In the case of Se0.89Te0.11 (#152), the room-temperature ML-estimated bandgap is 1.94 eV.
Na0.8K0.2Ag2PS4 (space group #121)    ML-estimated c-axis length    6.97 angstroms
Inset: GaSe6Ta3; ML-estimated hardness = 3.08 GPa.
% RbCuF3 (space group #221): ML-estimated elastic stiffness constant C44 = 34 GPa
Property summary for Tl0.9Rb0.1O2: ML-estimated θ_D, 171 kelvin.
The ML-estimated static dielectric constant associated with NbN5 is 5.9.
So the ML-estimated highest phonon frequency of RbV2O5 is 1000 cm⁻¹.
We note that CaFe2Te2O has an ML-estimated forbidden gap of 1.45 eV.